Surrogate-model predictions

formula, theory, remark, interface separation energy [J m⁻²]
Pt2B(10-10) [P6_3/mmc] on an Au(100) [Fm-3m] substrate, estimated r2SCAN+rVV10, -, 2.6
Sr(10-10) [P6_3/mmc] on a WN(0001) [P-6m2] substrate, estimated r2SCAN+rVV10, -, 4.1
MgPd(110) [Pm-3m] on a CaZrO3(100) [Pnma] substrate, estimated r2SCAN+rVV10, this method failed a lab check: work of separation, 1.5
Pd2B(101) [Pnnm] on a Ti3Ge(101) [I-4] substrate, estimated r2SCAN+rVV10, -, 3.6
I41/amd Sn(110) on C2/m Nb6C5(110), estimated r2SCAN+rVV10, -, 2.4
Pm-3m CoGa(110) on C2/m TiO(201), estimated r2SCAN+rVV10, -, 2.7
TaAs2(10-1) [C2/m] on a Ti3SiC2(0001) [P6_3/mmc] substrate, estimated r2SCAN+rVV10, -, 3.4
C2/m Nb2Se(100) on Pn-3m Ag2O(110), estimated r2SCAN+rVV10, this method failed a lab check: work of separation, 3.2
Be(10-11) [P6_3/mmc] on a Ge2As2Te5(0001) [P-3m1] substrate, estimated r2SCAN+rVV10, this method failed a lab check: work of separation, 1.1
Ti5Al2C3(0001) [R-3m] on a ZrO2(110) [Pca2_1] substrate, estimated r2SCAN+rVV10, this method failed a lab check: work of separation, 2.8
Al(111) [Fm-3m] on a ZrIr3(100) [Pm-3m] substrate, estimated r2SCAN+rVV10, -, 6
MnAl(001) [P4/mmm] on a ZnAl2Se4(100) [I-4] substrate, estimated r2SCAN+rVV10, this method failed a lab check: work of separation, 1.3
Cu(110) [Fm-3m] on an Er2O2Se(01-11) [P-3m1] substrate, estimated r2SCAN+rVV10, this method failed a lab check: work of separation, 1.3
TaSi2(10-10) [P6_422] on a CsGeI3(11-20) [R3m] substrate, estimated r2SCAN+rVV10, this method failed a lab check: work of separation, 1.1
MgTe2O5(010) [Pbcn] on a CaMg2Bi2(10-11) [P-3m1] substrate, estimated r2SCAN+rVV10, -, 0.8
FeRh(110) [Pm-3m] on a Ba2ZrS4(001) [I4/mmm] substrate, estimated r2SCAN+rVV10, this method failed a lab check: work of separation, 1.3
Cmcm Pd3Te2(010) on I4/m Nb5Se4(110), estimated r2SCAN+rVV10, -, 1.4
NiSb(0001) [P6_3/mmc] on a NdSF(001) [P4/nmm] substrate, estimated r2SCAN+rVV10, this method failed a lab check: work of separation, 1.6
YbPd(111) [Pm-3m] on a TiAl(110) [P4/mmm] substrate, estimated r2SCAN+rVV10, -, 3.1
HoHg(100) [Pm-3m] on a NiSi2(110) [Fm-3m] substrate, estimated r2SCAN+rVV10, -, 3.1
Bi(01-15) [R-3m] on a C(0001) [P6_3/mmc] substrate, estimated r2SCAN+rVV10, -, 0.3
Nb5N6(0001) [P6_3/mcm] on a K2Se(111) [Fm-3m] substrate, estimated r2SCAN+rVV10, this method failed a lab check: work of separation, 1.8
Pmmn Ag3Sn(021) on R-3m RbHoSe2(10-14), estimated r2SCAN+rVV10, this method failed a lab check: work of separation, 0.7
CoB(210) [Pnma] on a SrZnF4(001) [I4_1/a] substrate, estimated r2SCAN+rVV10, this method failed a lab check: work of separation, 0.7